Estimated by a model fitted to DFT

[estimated r²SCAN+rVV10] Fm-3m Ca(111) on I4/mmm In(101): work of separation W_sep = 1.56 J m-2
[estimated r²SCAN+rVV10] CaF2(111)/SrCaSi(100) interface: work of separation W_sep = 0.48 J m-2